According to ML-r2SCAN+U, LaCu3Co4O12 (Im-3) has an energy by which FM order is favored over the best competing order of -6 meV per magnetic atom.

According to ML-r2SCAN with HSE06 band edges, Co on Ge's site in Ag4HgGe2S7 (Cc) (in the growth that favours it most) (remark: further charges may be stable) has an E_f(q = -1, EF = E_VBM) of 1.9 eV.

According to ML-r2SCAN, Y3Fe4Pt4 (Immm) has a ρλ along the worst axis of 28 ×10⁻¹⁶ Ω m².

According to ML-r2SCAN, Zr3O (R-3c) has a C12 of 100 GPa.

According to ML-r2SCAN, Cr3Mn2Pd12Y (P21/c, No. 14) has a minimum Drude plasma frequency over polarization directions of 2.3 eV.

At the ML-r2SCAN level, La2Zn3Al2 (C2/m) shows a square root of the mean-square Fermi velocity of 4.5 ×10⁵ m/s.

At the ML-r2SCAN level, BaNa2Sn2Sb4O14 (Cc) (at 300 K) shows a frequency below which phonons contribute 50% of κL of 43 cm⁻¹.

At the ML-r2SCAN+rVV10 level, a cubic BeSe (110)/HfO2 (001) (Pbca) junction shows an interface dipole potential step ΔV of 0.5 eV.

At the ML-r2SCAN+U level, O4UZn (Imma, No. 74) (at T = 300 K) shows a lattice component of thermal diffusivity of 1.6 mm²/s.

At the ML-r2SCAN level, Ag3Ba2O6Sm (P4/mmm, No. 123) shows a 633 nm reflectance of 11 %.

At the ML-r2SCAN level, Ca2CoIn3 (P63/mmc, No. 194) shows a C12 of 30 GPa.

At the ML-r2SCAN level, In7SnTi3Zr21 (R3, No. 146) shows an imaginary part of the interband dielectric function at 0.75 eV of 55.

According to ML-r2SCAN+rVV10 with HSE06 band edges, arsenic replacing indium in GaIn2Sb3 (Cc, No. 9) (at the chemical potential limit most favorable to the defect) (remark: further charges may be stable) has an E_f(q = 0, EF = E_VBM) of 1.6 eV.

According to ML-r2SCAN, Rb3AgO2 (Ibam) (at 300 K) has a heat-capacity-weighted relative anharmonic linewidth (% of phonon frequency) of 5.4.

At the ML-r2SCAN level, CaRe(BO3)2 (R-3) (at 300 K) shows a frequency below which phonons contribute 50% of κL of 74 cm⁻¹.

At the ML-r2SCAN level, Al11Cu8Ir3Si2 (R3m, No. 160) shows an imaginary part of the interband dielectric function at 5 eV of 9.